# Output of a DFT surrogate for known or invented materials (not first-principles results)

Task: estimate the ML-PBEsol + spin-orbit coupling result for triclinic Sn3Ta5Ge2As5 in P1.
Answer: electrical resistivity at 300 K 67 uOhm cm

Task: estimate the ML-DFT (r2SCAN) result for cubic GaBe2Ta3C in Fd-3m.
Answer: electrical resistivity at 300 K 130 uOhm cm

Task: estimate the ML-PBEsol + spin-orbit coupling result for cubic ZnPt in P213.
Answer: electrical resistivity at 300 K 17.0 uOhm cm

Task: estimate the ML-DFT-PBEsol result for PmVB4 in Pbam.
Answer: electrical resistivity at 300 K 48 uOhm cm

Q: What does ML-DFT (r2SCAN) give for hexagonal Ta5P6 in P63/mcm?
A: The electrical resistivity at 300 K is 112 uOhm cm.

Q: What does ML-PBEsol + spin-orbit coupling give for rhombohedral Co4InZn3Sc4 in R-3?
A: The electrical resistivity at 300 K is 99 uOhm cm.

Q: What does ML-DFT (r2SCAN) give for triclinic Ti5NP8 in P1?
A: The electrical resistivity at 300 K is 85 uOhm cm.

Task: estimate the ML-DFT (r2SCAN) result for orthorhombic Ga3ZnNi4 in Cmmm.
Answer: electrical resistivity at 300 K 9.8 uOhm cm

Q: What does ML-DFT (r2SCAN) give for trigonal Bi3Ti5Rb in P3m1?
A: The electrical resistivity at 300 K is 97 uOhm cm.

Task: estimate the ML-DFT (r2SCAN) result for trigonal Au12PdNd6Ba4S in P3m1.
Answer: electrical resistivity at 300 K 74 uOhm cm

Task: estimate the ML-DFT (r2SCAN) result for monoclinic Co7Zr16Ac3C5 in C2.
Answer: electrical resistivity at 300 K 214 uOhm cm

Task: estimate the ML-DFT (r2SCAN) result for BaPtSb in P-6m2.
Answer: electrical resistivity at 300 K 43.8 uOhm cm

Q: What does ML-DFT (r2SCAN) give for monoclinic Co4GeAs3 in Pm?
A: The electrical resistivity at 300 K is 26.8 uOhm cm.

Task: estimate the ML-DFT (r2SCAN) result for rhombohedral Mo2Te3 in R-3.
Answer: electrical resistivity at 300 K 236 uOhm cm

Q: What does ML-DFT (r2SCAN) give for Zr2Pd5Pt5 in C2/m?
A: The electrical resistivity at 300 K is 21.6 uOhm cm.

Q: What does ML-DFT (r2SCAN) give for orthorhombic AuIn3S in Pnma?
A: The electrical resistivity at 300 K is 47 uOhm cm.